Predictions of a model fitted to DFT for materials that may not exist.

We ran ML-r2SCAN+rVV10 with HSE06 band edges on the silica(101) [P4_12_12]/CZTS(100) [I-4] interface, lattice match 2 and found that its VBM of SiO2 relative to Cu2ZnSnS4 is -3.62 eV.

We ran ML-r2SCAN+rVV10 with HSE06 band edges on the lithium sulfide (110) [Fm-3m]/calcium oxide (100) [Fm-3m] interface and found that its VBM of Li2S relative to CaO is 0.53 eV.

We ran ML-r2SCAN on K3YO3 (I-43m) and found that its B0 is 37.4 GPa.

We ran ML-r2SCAN+rVV10 with HSE06 band edges on the CaAgP(10-10) [P-62m]/zinc metavanadate (201) [C2/m] interface and found that its VBM of CaAgP relative to ZnV2O6 is 3.39 eV.

When (Sm,La)Ox-inserted amorphous SiO2/HfO2 (inserted cations: 75% Sm, 25% La) is calculated with ML-r2SCAN (remark: a learned potential made the glass; this method failed a lab check; the HfO2 is largely crystalline), the threshold voltage shift is -0.537 V.

When glassy Se-As-Pb (21 at.% As and 20 at.% Pb, balance Se) is calculated with ML-r2SCAN+rVV10 (remark: a learned potential made the glass), the density (d) is 5.47 g/cm³.

When Mo vacancy diffusion in Mo4SeS7 (P6_3mc) (ion charge: 1, path: the easiest) is calculated with ML-HSE06 on a learned potential's paths, the migration energy is 2.13 eV.

When a (0 0 1)-oriented Tb2NAl4Ge2 surface (I4/mmm) is calculated with ML-r2SCAN, the E_vac − EF is 2.72 eV.